GaNb$_4$C$_2$ [Pmn2$_1$], carbon–gallium anti-site defect pair, charge: 0; ML-DFT (r2SCAN); energy cost of swapping two nearby atoms 4.30 eV
Ge$_3$Se$_2$S [P$\bar{1}$], sulfur–germanium anti-site defect pair, charge: 0; ML-r2SCAN+rVV10; energy cost of swapping two nearby atoms 2.91 eV
Mg$_{23}$Pd$_6$ [Fm$\bar{3}$m], palladium–magnesium anti-site defect pair, charge: 0; ML-DFT (r2SCAN); energy cost of swapping two nearby atoms 0.87 eV
VThO$_4$ [I4$_1$/amd], vanadium–thorium anti-site defect pair, charge: 0; ML-DFT (r2SCAN); energy cost of swapping two nearby atoms 4.40 eV
Pt$_2$Ca [Fd$\bar{3}$m], calcium–platinum anti-site defect pair, charge: 0; ML-DFT (r2SCAN); energy cost of swapping two nearby atoms 3.48 eV
CoNiNaO$_4$ [C2/m], nickel–sodium anti-site defect pair, charge: 0; ML-r2SCAN+U; energy cost of swapping two nearby atoms 3.06 eV
HfMg$_4$N$_4$ [P$\bar{3}$m1], hafnium–magnesium anti-site defect pair, charge: 0; ML-DFT (r2SCAN); energy cost of swapping two nearby atoms 0.52 eV
Sn$_4$Pt$_3$RhCa$_2$ [P$\bar{4}$m2], platinum–calcium anti-site defect pair, charge: 0; ML-DFT (r2SCAN); energy cost of swapping two nearby atoms 2.81 eV
CsAgMoS4 [P2], Mo and Ag on each other's sites, charge: 0; ML-r2SCAN+rVV10; energy cost of swapping two nearby atoms 3.47 eV
GaAlSb2 [I-42d], Al and Ga on each other's sites, charge: 0; ML-DFT (r2SCAN); energy cost of swapping two nearby atoms 0.05 eV
Ca7YPd8 [Pm-3m], Pd and Ca on each other's sites, charge: 0; ML-DFT (r2SCAN); energy cost of swapping two nearby atoms 2.24 eV
modderite (CoAs), cobalt–arsenic anti-site defect pair, charge: 0; ML-DFT (r2SCAN); energy cost of swapping two nearby atoms 4.10 eV
chalcopyrite BeGeP$_2$, beryllium–germanium anti-site defect pair, charge: 0; ML-DFT (r2SCAN); energy cost of swapping two nearby atoms 0.93 eV
Pt$_2$LaB [P6$_2$22], boron–platinum anti-site defect pair, charge: 0; ML-DFT (r2SCAN); energy cost of swapping two nearby atoms 2.50 eV
TiZr [Pm-3m], Ti and Zr on each other's sites, charge: 0; ML-DFT (r2SCAN); energy cost of swapping two nearby atoms 0.08 eV
VBaSi [I4$_1$md], vanadium–silicon anti-site defect pair, charge: 0; ML-DFT (r2SCAN); energy cost of swapping two nearby atoms 1.74 eV